Rough figures, taken from calculations and perturbed at random.

For a vacancy of O next to interstitial H in rhombohedral LaAlO3 (R-3c), the approximate HSE06 metastable (3+/2+) thermodynamic transition level below the conduction band edge is 1.91 eV.
The entry for a C<sub>O</sub>-Va<sub>O</sub> pair in monoclinic hafnium oxide (P2<sub>1</sub>/c) (remark: C_O–v_O(+6) may not be converged) records the approximate HSE06 metastable (6+/5+) thermodynamic transition level below the conduction band edge as 2.9 eV.
Note on a Ti<sub>Hf</sub>-N<sub>i</sub> pair in monoclinic hafnium oxide (remark: Ti_Hf–N_i can rearrange into a lower defect): metastable (-/2-) thermodynamic transition level below the conduction band edge with approximate HSE06 is about 1.75 eV.
Question: For a Cl<sub>Te</sub>-Va<sub>Te</sub> pair in zinc telluride (F-43m) (remark: Cl_Te–v_Te(0) can rearrange into a lower defect; the host may rearrange around Cl_Te–v_Te(0); the host may rearrange around Cl_Te–v_Te(-1)), what is the metastable (0/-) thermodynamic transition level below the conduction band edge in approximate HSE06? Answer: about 0.49 eV.
The approximate HSE06 metastable (7+/6+) thermodynamic transition level below the conduction band edge for C on O's site next to Hf on Al's site in α-Al2O3 (R-3c) (remark: C_O–Hf_Al(+7) may not be converged; the host may rearrange around C_O–Hf_Al(+7)) is 6.2 eV.
In the case of a C<sub>O</sub>-H<sub>i</sub> pair in beta-gallium oxide (C2/m), the metastable (+/0) thermodynamic transition level below the conduction band edge from approximate HSE06 is about 1.17 eV.
